A fitted model's guesses (not first-principles results):

With ML-r²SCAN, we obtain for the (110) face of cubic Co2SiO4 (cobalt orthosilicate) (Fd-3m) an E_vac − E_VBM of 5.29 eV.
With ML-r2SCAN+rVV10, we obtain for Mg3Ge2Se2 (R-3m) (at 300 K) a κ_lat without phonon-isotope scattering of 3.10 W/mK.
Calculations on the InxGa1−xP (x = 0.875)–GaAs1−xSbx (x = 0.75) heterointerface, pseudomorphic on In0.75Al0.25As(001) with ML-HSE06 + SOC (remark: this method failed a lab check) yield a VBO (In0.875Ga0.125P − GaAs0.25Sb0.75) of -0.81 eV.
Calculations on melt-quenched amorphous Ge27Se60Si13 with ML-r2SCAN+D3 (remark: a learned potential made the glass) yield an estimated E_gap (excl. tail states) of 1.85 eV.
Calculations on trigonal Be3 Ca1 Cd4 Mn3 (P-3m1) with ML-r²SCAN yield a ħω_p of 3.44 eV.
Calculations on Cs3NaS2 (P-4m2) with ML-r2SCAN+rVV10 yield an electron effective mass m* of 0.38 mₑ.
With ML-r2SCAN+rVV10, we obtain for monoclinic ordered GeI1.5Cl0.5 (C2/m) an effective mass of a hole (m*h) of 1.22 mₑ.
Calculations on the InxAl1−xP (x = 0.3125)–ZnxMg1−xSe (x = 0.625) heterointerface, pseudomorphic on GaAs(001) with ML-HSE06 + SOC (remark: this method failed a lab check) yield a VBO (In0.3125Al0.6875P − Zn0.625Mg0.375Se) of 0.46 eV.
Calculations on amorphous Hf95Al5 oxynitride with 5% N with ML-r2SCAN+rVV10 (remark: a learned potential made the glass) yield a formation energy E_f of -3.60 eV/atom.
With ML-HSE06+D3, we obtain for monoclinic As1 F1 Ni2 (P2_1/c) an estimated energy band gap of 0.00 eV.
Calculations on amorphous Hf63Na23Ba14 oxide with ML-r2SCAN+rVV10 (remark: a learned potential made the glass) yield a formation energy E_f of -3.45 eV/atom.
With ML-r²SCAN, we obtain for orthorhombic In1 Rh1 Sn2 (Cmcm) a modulus of rigidity (G) of 33.0 GPa.
With ML-r²SCAN, we obtain for melt-quenched amorphous Si0.58Sr0.25Zr0.17O1.75 (remark: a learned potential made the glass) a static k value of 8.6.
With ML-r2SCAN+rVV10, we obtain for monoclinic Na6 Se7 Si2 (C2/c) an electron effective mass m* of 0.38 mₑ.
With ML-r²SCAN, we obtain for a neutral Co vacancy in CoIn (P6/mmm) (Co-rich) a defect formation energy of 0.41 eV.
Calculations on the (111) face of monoclinic Ca1 Ge1 Se2 (Pm) with ML-r²SCAN yield a surface energy γ of 0.40 J/m2.
Calculations on monoclinic Ba2 In1 Na3 O6 (C2/m) with ML-r²SCAN yield an εs of 15.3.
Calculations on melt-quenched amorphous Si0.53P0.47OxNy (N/(N+O) = 0.56) with ML-r2SCAN with HSE06's shift (remark: a learned potential made the glass; this method failed a lab check) yield an estimated optical band gap Eg from the Tauc plot of 5.08 eV.
With ML-r2SCAN+rVV10, we obtain for melt-quenched amorphous Si0.53Zr0.3Ge0.09Al0.08O1.96 (remark: a learned potential made the glass) a formation energy E_f of -3.05 eV/atom.
Calculations on K_{Ba} in orthorhombic Ba2SiO4 (barium orthosilicate) (Pnma) with ML-r2SCAN with HSE06 band edges (remark: further charges may be stable) yield an acceptor level (0/-) above Ev of 1.17 eV.
Calculations on melt-quenched amorphous La0.55Si0.45OxNy (N/(N+O) = 0.16) with ML-r²SCAN (remark: a learned potential made the glass) yield an energy of formation of -3.08 eV/atom.
With ML-r²SCAN, we obtain for rhombohedral Cl1 F1 O3 (R3m) a clamped-ion dielectric permittivity ε(∞) of 2.24.
With ML-r2SCAN+rVV10, we obtain for monoclinic O3 P1 Sb1 (P2_1/c) (at 300 K) a κ_lat without phonon-isotope scattering of 2.05 W/mK.
With ML-r²SCAN, we obtain for an amorphous SiO2/HfO2 stack with an oxide layer whose cations are 75% titanium and 25% rubidium (remark: a learned potential made the glass; this method failed a lab check; the HfO2 is largely crystalline) a Vth shift of -0.692 V.